Machine-learning estimates, not calculations

{"compound": "SiC", "space_group": "F-43m", "system": "calcium–vacancy pair moving on the carbon sublattice, 3C, doubly negative", "method": "surrogate r2SCAN", "migration barrier [eV]": 4.72}
{"compound": "ZrO2", "space_group": "P21/c", "system": "migration of the palladium interstitial, monoclinic, singly positive", "method": "ML-estimated r2SCAN", "migration barrier [eV]": 2.72}
{"compound": "HfO2", "space_group": "P21/c", "system": "Fe migration by the interstitial mechanism, monoclinic, charge +2", "method": "ML-estimated r2SCAN", "migration barrier [eV]": 3.46}